Machine-learning estimates, not calculations

Zr3GeO8(001) [I-42m]/SrSe(100) [Fm-3m] stack by estimated r2SCAN+rVV10 -> work of separation 0.55 J/m²
R-3 ScCl3(0001) on P63/mmc MoS2(0001) by estimated r2SCAN+rVV10 -> work of separation 0.22 J/m²